Estimates, from a fitted model

# ML-estimated fundamental band gap [eV]; ML-estimated Debye characteristic temperature [K]
BaMn0.9Co0.1SbF: 0.9, 232
FeGa2.56Sn0.44: 0.36, 356
Al1.8Sc0.2CoO4: 3.7, 748
Sn0.58Ge0.42Se: 1.0, 193
Mg0.67Zn0.33Ga2O4: 4.9, 583
LiZn0.5Cd0.5P (F-43m, no. 216): 1.7, 417
CaSr2TeSe2: 3.4, 252
Ru0.8Bi0.2S1.95: 0.71, 377
ErSmBa3Se6: 2.1, 205
AgTi6O13: 2.9, 544
Ta3NaSe2O12: 4.1, 327
BiH6C3S2I2O: 2.0, 159
CrBi0.98Ir0.02O3: 1.4, 393
KAsS2: 2.2, 188
K4Al4Si11.4O7.6: 1.8, 472
BaAg2SiSe4: 1.8, 178
Ga6P: 0.9, 288
Eu3Ag2Sn1.7Ti0.3Se8: 1.5, 179
BeFeS2: 1.4, 402
FeMoClO3.8Te0.2: 1.9, 290
YbGaSe3: 1.7, 197
PbCuGdS3: 1.8, 226
LaTe2BrO7: 3.4, 294
MoSe6IBr6: 1.5, 131